Rough figures, taken from calculations and perturbed at random

baddeleyite-type HfO2, N_O-Si_Hf complex by approximate HSE06 (remark: some electrons of N_O–Si_Hf(-2) may be the host's own; some electrons of N_O–Si_Hf(-3) may be the host's own) => -2/-3 charge-state transition energy above the VBM 5.91 eV
monoclinic ZrO2 (P21/c), nearest-neighbor pair of N at an O site and substitutional Mg on the Zr sublattice by approximate HSE06 => +2/+1 charge-state transition energy above the VBM 2.13 eV
wurtzite GaN (P63mc), nearest-neighbor pair of Sc replacing a Ga atom and C replacing a Ga atom by approximate HSE06 => position of the +1/0 level above the VBM 3.73 eV